Calculated results with some random noise added

## bixbyite yttrium oxide (space group Ia$\bar{3}$), Ta$_{i}$ diffusion, +5 charge state
approximate r²SCAN results
remark: r2SCAN's barrier changed by -0.42 eV from the smaller supercell to the larger, so it may not be converged in the cell's size; In r2SCAN a form with the displaced host atom further from the guest, or the host further rearranged, lies up to 0.8 eV below the lowest compact form
migration barrier (in all three dimensions): 1.7 eV

## SiC (space group P63mc), B migration by the vacancy mechanism, 4H, on C's site, paired with a vacancy of C, charge -1
approximate HSE06 results
migration barrier (within the (0 0 1) plane): 4.62 eV

## bulk 2H-molybdenum disulfide (space group P6$_{3}$/mmc), Zr$_{i}$ diffusion, +2 charge state, unpaired electrons: 2
approximate r²SCAN results
remark: r2SCAN's barrier changed by -0.22 eV from the smaller supercell to the larger, so it may not be converged in the cell's size; The lowest form's or the saddle's largest moves, in the smaller cell and then in HSE06, add up to over 0.8 Å, so HSE06's value is less sure
migration barrier (within the (0 0 1) plane): 1.45 eV

## gallium nitride, Ge$_{i}$ diffusion, +4 charge state
approximate r²SCAN results
remark: In r2SCAN a form with the displaced host atom further from the guest, or the host further rearranged, lies up to 0.5 eV below the lowest compact form
migration barrier (within the (0 0 1) plane): 1.56 eV

## bulk 2H-tungsten disulfide (space group P6$_{3}$/mmc), As$_{i}$ diffusion, +1 charge state, unpaired electrons: 2
approximate r²SCAN results
remark: r2SCAN's barrier changed by -0.22 eV from the smaller supercell to the larger, so it may not be converged in the cell's size
migration barrier (within the (0 0 1) plane): 0.2 eV

## rhombohedral lanthanum aluminate (space group R$\bar{3}$c), Ge$_{i}$ diffusion, +4 charge state
approximate r²SCAN results
migration barrier (along [1 2 -1]): 1.17 eV

## β-gallium oxide (space group C2/m), C$_{i}$ diffusion, neutral
approximate r²SCAN results
migration barrier (along [0 1 0]): 1.71 eV

## zinc-blende ZnS (space group F$\bar{4}$3m), O$_{i}$ diffusion, neutral
approximate r²SCAN results
migration barrier (in all three dimensions): 1.36 eV

## rutile tin dioxide (space group P4$_{2}$/mnm), vacancy-assisted diffusion of substitutional sulfur on oxygen sites, +2 charge state
approximate r²SCAN results
migration barrier (along [0 0 1]): 2.46 eV

## fluorite-type calcium fluoride (space group Fm$\bar{3}$m), Sn$_{i}$ diffusion, +2 charge state
approximate r²SCAN results
remark: r2SCAN's barrier changed by -0.37 eV from the smaller supercell to the larger, so it may not be converged in the cell's size
migration barrier (in all three dimensions): 2.61 eV

## platinum, vacancy-assisted diffusion of substitutional gold on platinum sites
approximate r²SCAN results
migration barrier (in all three dimensions): 1.21 eV

## zinc oxide, vacancy-assisted diffusion of substitutional cadmium on zinc sites, -2 charge state
approximate r²SCAN results
migration barrier (in all three dimensions): 0.97 eV

## zinc-blende boron arsenide (space group F$\bar{4}$3m), F$_{i}$ diffusion, -1 charge state
approximate HSE06 results
migration barrier (in all three dimensions): 0.95 eV

## aluminum arsenide, Zn$_{i}$ diffusion, neutral
approximate HSE06 results
migration barrier (in all three dimensions): 1.43 eV

## tetragonal strontium titanate (space group I4/mcm), Pt$_{i}$ diffusion, +2 charge state
approximate HSE06 results
migration barrier (in all three dimensions): 4.21 eV

## InP (space group F-43m), Fe migration by the interstitial mechanism, zinc-blende, charge +2, unpaired electrons: 4
approximate r²SCAN results
migration barrier (in all three dimensions): 1.46 eV

## polar orthorhombic hafnium oxide (space group Pca2$_{1}$), F$_{i}$ diffusion, -1 charge state
approximate r²SCAN results
migration barrier (along [1 0 0]): 0.71 eV

## Al2O3 (space group R-3c), Ge migration by the interstitial mechanism, corundum, charge 0
approximate HSE06 results
migration barrier (within the (0 0 1) plane): 1.92 eV

## GaSb (space group F-43m), Ar migration by the interstitial mechanism, zinc-blende, charge 0
approximate r²SCAN results
migration barrier (in all three dimensions): 1.13 eV

## aluminum nitride, C$_{i}$ diffusion, +2 charge state
approximate r²SCAN results
migration barrier (within the (0 0 1) plane): 1.09 eV

## orthorhombic nickel monosilicide (space group Pnma), vacancy-assisted diffusion of substitutional manganese on nickel sites
approximate r²SCAN results
migration barrier (in all three dimensions): 2.58 eV

## bixbyite scandium oxide (space group Ia$\bar{3}$), vacancy-assisted diffusion of substitutional chlorine on oxygen sites, +1 charge state
approximate HSE06 results
remark: At the lowest form or the saddle a carrier is only weakly bound, and spreads over much of the supercell
migration barrier (in all three dimensions): 2.6 eV

## magnesium oxide, Br$_{i}$ diffusion, +1 charge state
approximate r²SCAN results
remark: The lowest form's or the saddle's largest moves, in the smaller cell and then in HSE06, add up to over 0.8 Å, so HSE06's value is less sure
migration barrier (in all three dimensions): 1.91 eV

## zircon-type hafnium silicate (space group I4$_{1}$/amd), Sb$_{i}$ diffusion, -1 charge state
approximate r²SCAN results
migration barrier (along [0 0 1]): 0.18 eV